{"formula": "Hf3Te2 (001)/titanium aluminum carbide 312 (0001) junction", "xc": "ML-r²SCAN+rVV10", "remark": "this method failed a lab check", "work of separation per unit area [J/m2]": 1.95}